Rough figures, taken from calculations and perturbed at random

[approximate HSE06] zinc-blende ZnSe, complex of Cl in place of one Se atom and In on the Zn site: neutral complex dissociation energy = 0.9 eV
[approximate HSE06] beta-Si3N4, Ge_Si-O_N pair (remark: the host may rearrange around Ge_Si–O_N(-3); some electrons of Ge_Si–O_N(-3) may be the host's own; the host may rearrange around O_N(-1)): binding energy of the pair in charge state -3 = 0.58 eV
[approximate HSE06] rutile (TiO2), Mg_Ti substitutional defect adjacent to the H_i defect (remark: sensitive to the host's soft mode): energy released by the reaction Mg_Ti(-2) + H_i(+1) → Mg_Ti–H_i(-1) = 0.15 eV
[approximate HSE06] alpha-Al2O3, C at an O site next to N in place of one O atom: binding energy of the 0 complex = 2.09 eV
[approximate HSE06] rutile GeO2, Si-on-Ge substitution and a vacant Ge site side by side (remark: Si_Ge–v_Ge can rearrange into a lower defect; v_Ge can rearrange into a lower defect): pair binding energy (Si_Ge(0) + v_Ge(-3) → Si_Ge–v_Ge(-3)) = 0.25 eV
[approximate HSE06] Hf0.5Zr0.5O2 in hafnia's polar orthorhombic form, with Hf and Zr in alternate (001) planes, Y-on-Hf substitution in the first coordination shell of a single La atom replacing Hf: binding energy with pair and constituents neutral = 0.75 eV
[approximate HSE06] diamond, complex of a tin atom occupying a carbon site and a C_i interstitial (remark: Sn_C–C_i(-2) may not be converged): energy gain upon Sn_C(0) + C_i(-2) → Sn_C–C_i(-2) = 3.27 eV
[approximate HSE06] hexagonal BN, vacancy left by a missing B atom next to the Be-on-B substitution (remark: Be_B–v_B(0) can rearrange into a lower defect; Be_B–v_B(0) has rearranged away from the named sites; Be_B–v_B can rearrange into a lower defect; v_B can rearrange into a lower defect): binding energy at E_F = the valence band's top = 2.46 eV
[approximate HSE06] A-La2O3, substitutional silicon on the lanthanum sublattice next to substitutional silicon on the lanthanum sublattice: complex binding energy, Si_La(+1) + Si_La(+1) → Si_La–Si_La(+2) = -0.16 eV
[approximate HSE06] zinc-blende AlAs, nearest-neighbour pair of the Te-on-As substitution and the Al vacancy (remark: v_Al can rearrange into a lower defect): defect-pair binding energy for Te_As(+1) + v_Al(-3) → Te_As–v_Al(-2) = 1.93 eV
[approximate HSE06] ZB InP, Se occupying one P site as a nearest neighbour of the Zn_In substitutional defect: binding energy with pair and constituents neutral = 2.59 eV
[approximate HSE06] crystalline InGaZnO4, with Ga and Zn ordered in rows, Ga on the Zn sublattice immediately neighbouring the Si-on-Ga substitution: binding energy with pair and constituents neutral = -0.1 eV
[approximate HSE06] diamond cubic Si, S on Si's site next to interstitial F: fixed-charge binding energy for S_Si(0) + F_i(+1) → S_Si–F_i(+1) = 1.59 eV
[approximate HSE06] 4H-SiC in P63mc, nearest-neighbour configuration of Si on the C sublattice and the C monovacancy (remark: Si_C–v_C can rearrange into a lower defect): defect-pair binding energy for Si_C(0) + v_C(+2) → Si_C–v_C(+2) = 0.9 eV
[approximate HSE06] beta-Ga2O3, Hf on Ga's site next to interstitial O: binding energy for E_F pinned at mid-gap = 0.39 eV
[approximate HSE06] monoclinic HfO2, first-neighbour pair formed by an extra Cu atom between lattice sites and Sr occupying one Hf site: complex binding energy for total charge -1 = 0.69 eV